tetragonal SrZnInAl2 (I4mm) was studied in ML-r2SCAN, where its ħω_p equals 4.79 eV.
AlAs0.4375P0.5625/GaAs on Ge(110) was studied in ML-HSE06 + spin-orbit coupling (remark: this method failed a lab check), where its conduction band lineup (second layer measured from the first layer) equals 0.08 eV.
the rhombohedral RbYS2(10-14)/hexagonal MoS2(0001) heterojunction was studied in ML-r²SCAN+rVV10 with HSE06 band edges, where its valence band lineup (film measured from the substrate) equals 0.23 eV.
Zr2Sc2Co2Ir (C2/m) was studied in ML-r2SCAN, where its ħω_p equals 2.72 eV.
Within ML-r2SCAN, CaGa on a SiO2 substrate (remark: a learned potential made the glass) is found to have an unrelaxed interfacial separation energy per unit area of 2.18 J/m2.
Within an ML model of a dielectric-dependent hybrid + spin-orbit coupling, the β-Al1.5In0.25Ga0.25O3/β-(AlxGa1−x)2O3 (x = 0.625) heterojunction (substrate: β-AlIn0.25Ga0.75O3(−201)) (remark: this method failed a lab check) is found to have a conduction band lineup (second layer measured from the first layer) of 0.01 eV.
the KTaxNb1−xO3 (x = 0.25)/KTaO3 heterojunction (substrate: PbHf0.75Ti0.25O3(001)) was studied in an ML model of a dielectric-dependent hybrid + spin-orbit coupling (remark: this method failed a lab check), where its conduction band lineup (second layer measured from the first layer) equals 0.52 eV.
Within ML-r²SCAN+rVV10 with HSE06 band edges, O substituting for As (OAs) in orthorhombic Ba2SrAs4 (Fdd2) (in the growth regime where the defect forms most readily) (remark: further charges may be stable) is found to have a formation energy with the Fermi level at midgap of 1.88 eV.